Surrogate-model predictions

[estimated r2SCAN+rVV10] Ni(111) on WSi-ended W5Si3(110) (W5Si3 structure) (remark: this method has passed no lab check, and failed one on pairs that react): ideal work of separation = 4.6 J m⁻²
[estimated r2SCAN+rVV10] cubic PbSe(100) with a tetragonal RuIn3(001) overlayer: ideal work of separation = 0.7 J m⁻²
[estimated r2SCAN+rVV10] tetragonal HfO2(101) with a rhombohedral NiCl2(0001) overlayer: ideal work of separation = 0.4 J m⁻²
[estimated r2SCAN+rVV10] cubic NbC(100) with a bcc Nb(110) overlayer: ideal work of separation = 4 J m⁻²
[estimated r2SCAN+rVV10] cubic Si(100) with a hexagonal SrAgP(10-10) overlayer: ideal work of separation = 1.6 J m⁻²
[estimated r2SCAN+rVV10] P4/mcc TaTe4(100) on I4/mmm Pt2Si(101): ideal work of separation = 1.1 J m⁻²
[estimated r2SCAN+rVV10] cubic FeSi(100) with a cubic Mo3Si(100) overlayer (remark: this method failed a lab check: work of separation): ideal work of separation = 4.2 J m⁻²
[estimated r2SCAN+rVV10] cubic Ir(111) with a CsCl-type NdHg(100) overlayer: ideal work of separation = 3.9 J m⁻²
[estimated r2SCAN+rVV10] orthorhombic CaCl2(100) with a cubic Sc3InN(100) overlayer (remark: this method failed a lab check: work of separation): ideal work of separation = 0.5 J m⁻²
[estimated r2SCAN+rVV10] cubic CdF2(111) with a trigonal La2O3(0001) overlayer: ideal work of separation = 1.3 J m⁻²
[estimated r2SCAN+rVV10] rhombohedral RbSmO2(10-11) with an orthorhombic RuGa2(010) overlayer: ideal work of separation = 0.8 J m⁻²
[estimated r2SCAN+rVV10] α-Ta(110) with a cubic Ir3Ge7(100) overlayer: ideal work of separation = 3.7 J m⁻²
[estimated r2SCAN+rVV10] rhombohedral As(0001) with an orthorhombic ScGe(010) overlayer: ideal work of separation = 1.1 J m⁻²
[estimated r2SCAN+rVV10] P63/mmc Pt2B(0001) on Pm-3m ScPt3(111): ideal work of separation = 3.7 J m⁻²
[estimated r2SCAN+rVV10] hexagonal Ta5N6(0001) with a kagome CoSn(0001) overlayer: ideal work of separation = 3.4 J m⁻²
[estimated r2SCAN+rVV10] Al(001) on Ca-ended CaTiO3(010) (orthorhombic perovskite structure) (remark: this method failed a lab check: a work of adhesion's change between two substrates): ideal work of separation = 1.1 J m⁻²